amorphous WO3-SiO2-TeO2 (molar ratio 64:27:9) / ML-r2SCAN with HSE06's shift (remark: a learned potential made the glass; this method failed a lab check) / estimated optical band gap (Tauc): 4.06 eV
Sr2AuN in Cmcm, Au and Sr on each other's sites, charge: 0 / ML-r2SCAN / site-exchange energy for two neighboring atoms: 2.78 eV
amorphous arsenic-selenium-sulfur (50 at.% As, 17 at.% Se and 33 at.% S) / ML-HSE06 (remark: a learned potential made the glass) / estimated E_gap (excl. tail states): 2.32 eV
ordered Hf0.75Zr0.25O2 in No. 121, Sc_Zr center, optimal growth conditions for forming the defect / ML-r2SCAN with HSE06 band edges (remark: further charges may be stable) / formation energy (E_F = E_g/2): -0.53 eV
Pm-3m RuAl(100) on Pnma YF3(111) / ML-r2SCAN+rVV10 with HSE06 band edges (remark: this method failed a lab check) / φ_Bn: 3.52 eV
Ge2ON2 (010) [Cmc2_1] on a TeO3 (01-12) [R-3c] substrate / ML-r2SCAN+rVV10 (remark: this method failed a lab check) / ideal work of separation (W_sep): 2.72 J m-2
CaMgS2 in No. 51, Vac_Ca[0] center, Ca-rich regime / ML-r2SCAN / defect formation enthalpy ΔH_f: 7.20 eV
Fe5Ru3 in Cmmm / ML-r2SCAN / modulus of rigidity (G): 106 GPa
CaSSiO5 in C2/c, neutral Si vacancy, Si-rich / ML-r2SCAN+U / defect formation enthalpy ΔH_f: 9.73 eV
Sr11Bi10(001) surface in No. 139 / ML-RPBE / DFT-RPBE adsorption energy E_ads of N: 1.05 eV
La2SiO5 (100)–Cr (110) interface / ML-r2SCAN+rVV10 with HSE06 band edges / φ_Bn: 2.02 eV
ZrO2 covered by Sn3Hf / ML-r2SCAN (remark: a learned potential made the glass) / work of separation with slabs frozen at the interface geometry: 1.20 J m-2
ordered Cd0.5Zn0.5S in No. 31, S_Zn center / ML-r2SCAN with HSE06 band edges (remark: further charges may be stable) / ε(+1/0) − E_v: 0.64 eV
Ge6Ga2W(0001) surface in No. 164 / ML-r2SCAN / surface energy γ: 0.79 J m-2
ZrIr in No. 221 / ML-r2SCAN / plasma energy: 7.35 eV
B1 erbium arsenide / ML-HSE06 (remark: 4f levels left out) / estimated bandgap: 0.00 eV